Estimates from a network trained on simulations for possibly hypothetical materials (not calculations)

crystal  space group  theory  E [GPa]
Ca14AlZn7PdAu17  Cmcm  ML-DFT (r2SCAN)  55
FeGa2  Pnma  ML-DFT (r2SCAN)  153
AlYCa$_{2}$  P4mm  ML-DFT-PBEsol  48.5
ZrSi$_{2}$Co  Pnma  ML-DFT (r2SCAN)  249
MgBiTeO$_{6}$  P-31c  ML-DFT (r2SCAN)  192
In$_{3}$Sr$_{2}$N$_{2}$  Immm  ML-DFT (r2SCAN)  85
Sc$_{3}$MgS$_{4}$Tc$_{16}$  Amm2  ML-DFT (r2SCAN)  162
Sn$_{6}$NpRb$_{2}$Br$_{12}$O$_{8}$F$_{2}$  P1  ML-r2SCAN+rVV10  23.2
ZrTiIn2Cu2Ir  P4/mmm  ML-r2SCAN+D4  142
AlB$_{15}$Se$_{16}$  Cm  ML-DFT (r2SCAN)  68
CuAg$_{2}$SbSe$_{4}$  I-42m  ML-r2SCAN+rVV10  36.7
FeVC2  P21/m  ML-DFT (r2SCAN)  406